Read every value below as a machine-learned estimate of what the stated method would give, not as a calculation or measurement. Some random noise has been added.

The relaxed work of separation that estimated DFT-r2SCAN assigns to the silver(111)/pentatitanium trisilicide (10-10) interface after the addition of nitrogen impurities at 1.3e15 cm⁻² (remark: not checked against measurements) is 0.65 J/m².
Applied to lead(111) in contact with molybdenum disilicide (001) across an interface containing 10.8 carbon atoms per square nanometre (remark: not checked against measurements), estimated DFT-r2SCAN gives the work of separation as about 0.25 J/m².
[estimated r²SCAN+rVV10] The separation energy per unit area (after relaxation, impurity kept on the side that minimizes the energy) for tungsten trioxide (010) coated with CuPd(110), with an amount of sulfur equivalent to 0.39 ML at the boundary (remark: this method failed a lab check: a work of adhesion's change between two substrates) is about 0.4 J/m².
Density functional theory with estimated DFT-r2SCAN puts the impurity-modified work of separation for the molybdenum(110)-on-sodium oxide (111) interface carrying silicon at a coverage of 0.20 ML (remark: not checked against measurements) at 1.2 J/m².
Estimated DFT-r2SCAN work of separation after relaxation for copper(001) deposited over carbon impurities at 1.3e15 cm⁻² on 4H-structured silicon carbide (11-20) (remark: not checked against measurements): about 0.7 J/m².
This section concerns the iridium(111)/Ru-terminated ruthenium monosilicide (111) junction incorporating 9.1 nitrogen atoms per square nanometre (remark: this method has passed no lab check, and failed one on pairs that react), whose relaxed adhesion energy (work per area to split the interface, minimized over which surface keeps the impurity) in estimated r²SCAN+rVV10 is 2.7 J/m².
